Surrogate-model predictions

We ran ML-r²SCAN+rVV10 on Pnma CoB(001) on Cm InGa3N4(010) [wurtzite (11-20)] (remark: this method failed a lab check: work of separation) and found that its work of separation is 3 J/m².
When a film of NbPd₃(001) on TiB(001) is calculated with ML-r²SCAN+rVV10, the work of separation is 4.6 J/m².
We ran ML-r²SCAN+rVV10 on F-43m CdS(100) on Pbcn Rh2S3(100) and found that its work of separation is 1.1 J/m².
When a film of Sb₂Te(0001) on CaCN₂(01-12) is calculated with ML-r²SCAN+rVV10 (remark: this method failed a lab check: work of separation), the work of separation is 0.3 J/m².